Estimated by a model fitted to DFT

1. cubic TaN(100)/orthorhombic RuAs₂(101): ML-r2SCAN+rVV10 (remark: this method failed a lab check: work of separation) work of interfacial separation 2.7 J m-2
2. Cmcm ZrTe5(010) on Immm Rb2PtS2(011): ML-r2SCAN+rVV10 (remark: this method failed a lab check: work of separation) work of interfacial separation 0.31 J m-2
3. P-3m1 CaMg2As2(10-11) on Immm CsS(010): ML-r2SCAN+rVV10 work of interfacial separation 0.38 J m-2
4. orthorhombic Cu₃Sn(100)/tetragonal CuGaS₂(101): ML-r2SCAN+rVV10 (remark: this method failed a lab check: work of separation) work of interfacial separation 0.89 J m-2
5. bcc V(110)/tetragonal Ba₂SnO₄(001): ML-r2SCAN+rVV10 (remark: this method failed a lab check: work of separation) work of interfacial separation 1.2 J m-2
6. Ta(110)–Y-terminated YB₂(0001) interface: ML-r2SCAN+rVV10 (remark: this method has passed no lab check, and failed one on pairs that react) work of separation (WoS) 2.85 J m-2
7. AgMg(110)–α-cristobalite-structured SiO₂(111) interface: ML-r2SCAN+rVV10 (remark: this method failed a lab check: a work of adhesion's change between two substrates) work of separation (WoS) 0.94 J m-2
8. rhombohedral RbYS₂(11-20)/tetragonal TeO₂(100): ML-r2SCAN+rVV10 work of interfacial separation 0.86 J m-2